Properties predicted by machine learning for known or invented materials (not first-principles results):

We ran ML-HSE06 on KPaGeO5 (C2/c) and found that its predicted direct gap Eg,dir with spin-orbit coupling included is 5.0 eV.

We ran ML-r2SCAN+rVV10 on Ca6SSe5 (C2/m) and found that its predicted direct gap Eg,dir with spin-orbit coupling included is 3.0 eV.

We ran ML-r²SCAN on cubic F₆FePbRb₂ (Fm3̄m) and found that its predicted direct gap Eg,dir with spin-orbit coupling included is 1.7 eV.

We ran ML-HSE06 on monoclinic ClInO₂Sr (P2₁/m) and found that its predicted direct gap Eg,dir with spin-orbit coupling included is 4.4 eV.

We ran ML-HSE06 on rhombohedral Bi₃CsRb₃S₈Sc (R3̄m) and found that its predicted direct gap Eg,dir with spin-orbit coupling included is 2.0 eV.

We ran ML-GW (G0W0@r2SCAN) on monoclinic SSiTe (P2₁/c) and found that its predicted direct gap Eg,dir with spin-orbit coupling included is 3.4 eV.

When triclinic LiC₃H₆S₃I (P1̄) is calculated with ML-r2SCAN+rVV10, the predicted direct gap Eg,dir with spin-orbit coupling included is 3.0 eV.

When rhombohedral GeSc₆Te₁₀ (R3̄m) is calculated with ML-HSE06, the predicted direct gap Eg,dir with spin-orbit coupling included is 1.0 eV.

We ran ML-HSE06 on K3Sc3Ge3MoSe13 (Pc) and found that its predicted direct gap Eg,dir with spin-orbit coupling included is 1.5 eV.

When orthorhombic Al₄O₁₂Si₃ (I222) is calculated with ML-HSE06, the predicted direct gap Eg,dir with spin-orbit coupling included is 7.0 eV.

We ran ML-HSE06 on trigonal Ca₂CdO₂Se₂Zn (P3m1) and found that its predicted direct gap Eg,dir with spin-orbit coupling included is 2.5 eV.

We ran ML-HSE06 on monoclinic BC₂LiO₆ (C2) and found that its predicted direct gap Eg,dir with spin-orbit coupling included is 7.6 eV.

When monoclinic FeP₄Ru (P2/m) is calculated with ML-HSE06, the predicted direct gap Eg,dir with spin-orbit coupling included is 1.6 eV.

We ran ML-HSE06 on monoclinic CdF₉Sn₂Tl (P2₁/c) and found that its predicted direct gap Eg,dir with spin-orbit coupling included is 4.5 eV.

When BaSn2P2 (P-3m1) is calculated with ML-HSE06, the predicted direct gap Eg,dir with spin-orbit coupling included is 0.7 eV.

We ran ML-r2SCAN+rVV10 on rhombohedral CaLaPS (R3m) and found that its predicted direct gap Eg,dir with spin-orbit coupling included is 1.4 eV.